Surrogate-model predictions

We ran ML-r²SCAN+rVV10 on YAg (111) on tetragonal ZrO2 (100) (remark: this method failed a lab check: work of separation) and found that its work per unit area to separate the interface into two free surfaces is 1.82 J m⁻².
We ran ML-r²SCAN+rVV10 on P-31m CdAs2O6(10-10) on F-43m InSb(110) and found that its work per unit area to separate the interface into two free surfaces is 0.85 J m⁻².
We ran ML-r²SCAN+rVV10 on NbGa3 (112) on Y3Ge5 (010) and found that its work per unit area to separate the interface into two free surfaces is 1.93 J m⁻².
When BaSiO3 (001) on SnO2 (100) is calculated with ML-r²SCAN+rVV10, the work per unit area to separate the interface into two free surfaces is 1.08 J m⁻².
When NiAl(110) on Li2CO3(001) (zabuyelite structure) is calculated with ML-r²SCAN+rVV10 (remark: this method failed a lab check: a work of adhesion's change between two substrates), the reversible work per unit area to separate the interface into two free surfaces is 0.39 J m⁻².
We ran ML-r²SCAN+rVV10 on TaN (11-20) [P-6m2] on Ru2Si (100) and found that its work per unit area to separate the interface into two free surfaces is 4.52 J m⁻².
We ran ML-r²SCAN+rVV10 on TaAs (001) on ScSe (100) and found that its work per unit area to separate the interface into two free surfaces is 2.02 J m⁻².
When FeAl6 (001) on Ag3PS4 (010) is calculated with ML-r²SCAN+rVV10 (remark: this method failed a lab check: work of separation), the work per unit area to separate the interface into two free surfaces is 1.67 J m⁻².